Predictions of a model fitted to DFT for known or invented materials (not calculations):

[ML-HSE] triclinic TaAsPCO2F12 (P-1, #2): predicted band gap = 5.96 eV